Surrogate-model predictions

Si-terminated X1 oxyorthosilicate-structured La<sub>2</sub>SiO<sub>5</sub>(010)–Pt(001) interface
functional: ML-estimated r2SCAN+rVV10
remark: this method failed a lab check: a work of adhesion's change between two substrates
work of separation: 0.95 J/m²

cubic Nb<sub>3</sub>Pt(110)/cubic LiZn(110)
functional: ML-estimated r2SCAN+rVV10
work of separation: 3.07 J/m²

tetragonal TiAl<sub>3</sub>(001)/orthorhombic LaRh(001)
functional: ML-estimated r2SCAN+rVV10
work of separation: 3.1 J/m²

tetragonal Ti<sub>2</sub>N(110)/orthorhombic Ta<sub>5</sub>B<sub>6</sub>(010)
functional: ML-estimated r2SCAN+rVV10
work of separation: 4.97 J/m²

Rh(001) on ZnTiO3(10−14) (ilmenite structure)
functional: ML-estimated r2SCAN+rVV10
remark: this method failed a lab check: a work of adhesion's change between two substrates
work of separation: 1.57 J/m²

orthorhombic V<sub>3</sub>B<sub>4</sub>(001)/cubic Rh(111)
functional: ML-estimated r2SCAN+rVV10
work of separation: 5.47 J/m²

Pnma TiB(210) on P6/mmm YCo5(11-21)
functional: ML-estimated r2SCAN+rVV10
work of separation: 4.45 J/m²

orthorhombic CaZrO<sub>3</sub>(001)/SiC(110) [F-43m]
functional: ML-estimated r2SCAN+rVV10
work of separation: 2.2 J/m²

cubic Ni<sub>3</sub>Si(111)/cubic BN(111)B
functional: ML-estimated r2SCAN+rVV10
remark: this method failed a lab check: work of separation
work of separation: 3.05 J/m²

cubic Al(111)/cubic HoRh(100)
functional: ML-estimated r2SCAN+rVV10
work of separation: 4.04 J/m²

P63/mmc Tc(10-11) on C2/m Ta2Te3(20-1)
functional: ML-estimated r2SCAN+rVV10
work of separation: 1.63 J/m²

Pnma TiB(101) on Pnma TiSi(001)
functional: ML-estimated r2SCAN+rVV10
work of separation: 3.33 J/m²

tetragonal Mo<sub>3</sub>B<sub>2</sub>(201)/orthorhombic Rb<sub>2</sub>P<sub>3</sub>(111)
functional: ML-estimated r2SCAN+rVV10
remark: this method failed a lab check: work of separation
work of separation: 1.35 J/m²

hexagonal Pt<sub>2</sub>Ge(10-11)/W(110) [Pm-3n]
functional: ML-estimated r2SCAN+rVV10
work of separation: 4.66 J/m²

trigonal ZrS<sub>2</sub>(0001)/rhombohedral MoS<sub>2</sub>(0001)
functional: ML-estimated r2SCAN+rVV10
work of separation: 0.28 J/m²

SiC(10−10) (4H type)–Au(001) interface
functional: ML-estimated r2SCAN+rVV10
remark: this method failed its lab check
work of separation: 2.62 J/m²

hexagonal AuSn(10-10)/tetragonal CuAu(110)
functional: ML-estimated r2SCAN+rVV10
work of separation: 1.77 J/m²

orthorhombic WP<sub>2</sub>(021)/trigonal Ac<sub>2</sub>O<sub>3</sub>(01-11)
functional: ML-estimated r2SCAN+rVV10
remark: this method failed a lab check: work of separation
work of separation: 1.48 J/m²

monoclinic MgV<sub>2</sub>O<sub>6</sub>(001)/rhombohedral AlF<sub>3</sub>(01-12)
functional: ML-estimated r2SCAN+rVV10
work of separation: 0.7 J/m²

hexagonal MoTe<sub>2</sub>(0001)/tetragonal CaCrO<sub>4</sub>(100)
functional: ML-estimated r2SCAN+rVV10
work of separation: 0.33 J/m²

cubic SmRh(110)/hexagonal Be(0001)
functional: ML-estimated r2SCAN+rVV10
work of separation: 2.84 J/m²

hexagonal YCo<sub>5</sub>(11-21)/rhombohedral KBiS<sub>2</sub>(10-14)
functional: ML-estimated r2SCAN+rVV10
remark: this method failed a lab check: work of separation
work of separation: 2.21 J/m²

cubic NbIr<sub>3</sub>(111)/tetragonal LaSF(001)
functional: ML-estimated r2SCAN+rVV10
remark: this method failed a lab check: work of separation
work of separation: 1.99 J/m²

hexagonal Ti<sub>3</sub>Al(20-21)/rhombohedral Ti<sub>5</sub>Al<sub>2</sub>C<sub>3</sub>(0001)
functional: ML-estimated r2SCAN+rVV10
work of separation: 4.2 J/m²

tetragonal CdSiAs<sub>2</sub>(101)/cubic InAs(110)
functional: ML-estimated r2SCAN+rVV10
work of separation: 0.69 J/m²

trigonal GeO<sub>2</sub>(01-11)/tetragonal Ba<sub>2</sub>HfS<sub>4</sub>(001)
functional: ML-estimated r2SCAN+rVV10
work of separation: 1.29 J/m²

P63/mmc MoTe2(0001) on Fm-3m RbCl(110)
functional: ML-estimated r2SCAN+rVV10
work of separation: 0.22 J/m²

TiAl-terminated antiperovskite-structured Ti<sub>3</sub>AlN(111)–Ir(001) interface
functional: ML-estimated r2SCAN+rVV10
remark: this method has passed no lab check, and failed one on pairs that react
work of separation: 6.53 J/m²

orthorhombic CoGe<sub>2</sub>(201)/tetragonal Hf<sub>2</sub>Si(211)
functional: ML-estimated r2SCAN+rVV10
work of separation: 3.21 J/m²

monoclinic Ta<sub>6</sub>S(001)/tetragonal ZrO<sub>2</sub>(100)
functional: ML-estimated r2SCAN+rVV10
remark: this method failed a lab check: work of separation
work of separation: 2.64 J/m²

cubic YH<sub>2</sub>(111)/cubic ZrRu(100)
functional: ML-estimated r2SCAN+rVV10
work of separation: 3.34 J/m²

Imma Ca3GeO(011) on P63mc ZnO(0001)A
functional: ML-estimated r2SCAN+rVV10
work of separation: 3.2 J/m²